Estimated by a model fitted to DFT

Hf(0001) coating on NbB(010) (CrB type) | ML-estimated r²SCAN+rVV10 (remark: this method has passed no lab check, and failed one on pairs that react) | work of separation: 4.3 J/m²
I4/mcm Ta2B(001) on Pm-3m SrZrO3(100) | ML-estimated r²SCAN+rVV10 (remark: this method failed a lab check: work of separation) | work of separation: 2.7 J/m²
Nb₅Te₄(110) on top of HfIr₃(100) | ML-estimated r²SCAN+rVV10 | work of separation: 2.7 J/m²
Nb₅N₆(101̄2) on top of NiGe(001) | ML-estimated r²SCAN+rVV10 | work of separation: 2 J/m²
Ni(001) on MoSi-ended Mo3Si(001) (A15 structure) | ML-estimated r²SCAN+rVV10 (remark: this method has passed no lab check, and failed one on pairs that react) | work of separation: 4.6 J/m²
Ni₃C(011̄2) on top of PbCl₂(001) | ML-estimated r²SCAN+rVV10 (remark: this method failed a lab check: work of separation) | work of separation: 1.3 J/m²
Rh₂P(100) on top of RbN₃(001) | ML-estimated r²SCAN+rVV10 (remark: this method failed a lab check: work of separation) | work of separation: 1.2 J/m²
AgCu₂PS₄(010) on top of BaAgP(112̄0) | ML-estimated r²SCAN+rVV10 | work of separation: 0.8 J/m²
Zn(0001) coating on LaInO₃(010) (orthorhombic perovskite type) | ML-estimated r²SCAN+rVV10 (remark: this method failed a lab check: a work of adhesion's change between two substrates) | work of separation: 1.8 J/m²
YSF(101̄0) on top of Nd₂S₃(101) | ML-estimated r²SCAN+rVV10 | work of separation: 0.9 J/m²
Ba₂Nb₅O₉(001) on top of Ta₂B(001) | ML-estimated r²SCAN+rVV10 | work of separation: 3.2 J/m²
Ni₃P(100) on top of ThOSe(001) | ML-estimated r²SCAN+rVV10 (remark: this method failed a lab check: work of separation) | work of separation: 1.2 J/m²
TiC(100) on top of Bi₂GeO₅(100) | ML-estimated r²SCAN+rVV10 (remark: this method failed a lab check: work of separation) | work of separation: 1.3 J/m²
Ir₂P(111) on top of Bi₂O₂Te(112) | ML-estimated r²SCAN+rVV10 (remark: this method failed a lab check: work of separation) | work of separation: 1.5 J/m²
Ca(001) coating on Nb₂C(011̄2) (anti-CdI2 type) | ML-estimated r²SCAN+rVV10 (remark: this method has passed no lab check, and failed one on pairs that react) | work of separation: 1.9 J/m²
Sn(110) on top of BaMg₂As₂(0001) | ML-estimated r²SCAN+rVV10 (remark: this method failed a lab check: work of separation) | work of separation: 0.7 J/m²
RuO₂(101) on top of In(001) | ML-estimated r²SCAN+rVV10 | work of separation: 1.9 J/m²
VTc(110) on top of Y₅Si₃(0001) | ML-estimated r²SCAN+rVV10 | work of separation: 3.3 J/m²
RbF(100) on top of TlBiS₂(011̄2) | ML-estimated r²SCAN+rVV10 | work of separation: 0.2 J/m²
TaNi₂(110) on top of VRh₃(100) | ML-estimated r²SCAN+rVV10 | work of separation: 5.1 J/m²
WSi₂(110) on top of InS(101) | ML-estimated r²SCAN+rVV10 (remark: this method failed a lab check: work of separation) | work of separation: 1.3 J/m²
NiAl(110) on top of BAs(100) | ML-estimated r²SCAN+rVV10 (remark: this method failed a lab check: work of separation) | work of separation: 2.2 J/m²
Mo(110) on top of Au(110) | ML-estimated r²SCAN+rVV10 | work of separation: 3.4 J/m²
P4/mcc TaTe4(110) on R-3m CdCl2(0001) | ML-estimated r²SCAN+rVV10 (remark: this method failed a lab check: work of separation) | work of separation: 0.2 J/m²
RuAl(110) coating on Ni₂Si(101) (Co2Si type) | ML-estimated r²SCAN+rVV10 (remark: this method has passed no lab check, and failed one on pairs that react) | work of separation: 4.2 J/m²
Pd₄S(100) on top of TiTc(110) | ML-estimated r²SCAN+rVV10 | work of separation: 4.6 J/m²
Pm-3n V3Sb(110) on Pbcn MgNb2O6(010) | ML-estimated r²SCAN+rVV10 (remark: this method failed a lab check: work of separation) | work of separation: 2.9 J/m²
OsP₂(010) on top of MgSiAs₂(100) | ML-estimated r²SCAN+rVV10 | work of separation: 1.8 J/m²
FePt(001) on top of AgSbF₆(110) | ML-estimated r²SCAN+rVV10 (remark: this method failed a lab check: work of separation) | work of separation: 1.6 J/m²
Pm-3m ScRh3(110) on Pm-3m VIr3(100) | ML-estimated r²SCAN+rVV10 | work of separation: 5.5 J/m²
bcc W(110) on top of NdHg(111) | ML-estimated r²SCAN+rVV10 | work of separation: 3.1 J/m²
Im-3m Ta(111) on Cmcm Nb2B3(111) | ML-estimated r²SCAN+rVV10 | work of separation: 4.7 J/m²